Surrogate-model predictions

4H-SiC (P63mc), K on Si's site next to vanadium (V, which isn't a vacancy) on Si's site | estimated DFT-HSE06 (remark: shallow levels aren't counted) | transition level ε(0/−) measured from the VBM 1.33 eV
zinc-blende GaAs, F on As's site next to S on As's site | ML-estimated HSE06 (remark: shallow levels aren't counted) | ε(+1/-1) − E_V 1.03 eV